Estimates, from a fitted model

Columns: ML-estimated thermal conductivity [W m⁻¹ K⁻¹]; ML-estimated Debye temperature Θ_D [K]
Na2Hf0.06Sn0.94S3: 1.18, 230
BaFe1.86Co0.14As2: 2.13, 298
Sn2Ni: 52, 243
MgCF3: 4.33, 518
Tl2Cr6As2PbS15: 0.99, 268
Ta0.9Al0.1P: 9.1, 421
Co2RuSe4: 2.11, 279
Ca2AsBr: 2.48, 278